- P-3m1 La2O3(01-11) on Cmce NaO(111): ML-r2SCAN+rVV10 with HSE06 band edges valence offset (film less substrate) -0.61 eV
- ScCu<sub>2</sub>Ga/AlP(001) stack: ML-r2SCAN with HSE06 band edges (remark: this method failed a lab check) electron barrier 0.31 eV
- Zr<sub>3</sub>In/InAlAs<sub>2</sub>(110) stack: ML-DFT (r2SCAN) interface energy -0.14 J/m²
- orthorhombic CaZrO<sub>3</sub>(010)/orthorhombic SrSi<sub>6</sub>N<sub>8</sub>(010) heterojunction: ML-r2SCAN+rVV10 with HSE06 band edges valence offset (film less substrate) -1.83 eV